None of the values below was calculated or measured; each is a machine-learned estimate of what the named method would yield. Some random noise has been added.

In the case of the W interstitial at the junction of PtGe (MnP type) and Si(111) (remark: an idealized interface), the segregation energy (final minus initial energy as the dopant leaves the semiconductor interior for the best interface site) from surrogate r2SCAN is -2.3 eV.
In the surrogate r2SCAN+rVV10 description of the Cu(111)/Sr-ended SrZrO3(101) (orthorhombic perovskite structure) interface with Si at a dose of 8.9e14 cm^-2 (remark: this method failed a lab check: a work of adhesion's change between two substrates), the relaxed interfacial work of separation is about 1.17 J/m2.
If surrogate HSE06 is used for ZnSe (F-43m) with a single Re atom replacing Zn sitting right next to a vacant Se site, the resulting binding energy (separated minus paired, all defects neutral) is 0.8 eV.
For a system consisting of the nearest-neighbour pair of Sb occupying one N site and the Cu-on-B substitution in bulk hexagonal BN (remark: all defects neutral), the surrogate HSE06 pairwise binding energy is 3.73 eV.
The surrogate HSE06 result for the pair binding energy of Te at a site normally held by O next to substitutional S on the O site in bixbyite In2O3 (remark: all defects neutral) is -0.1 eV.
As for a single O interstitial in the interfacial region of Pt/Ge(001) (remark: an idealized interface), the dopant segregation energy (best interface site relative to the semiconductor interior, negative if the interface is preferred) with surrogate r2SCAN comes out at about 0.02 eV.
Within surrogate HSE06, the defect-pair binding energy (all species neutral, positive for attraction) for the nearest-neighbour pair of the Cr interstitial and F occupying one Si site in SiGe (F-43m) comes to 2.3 eV.
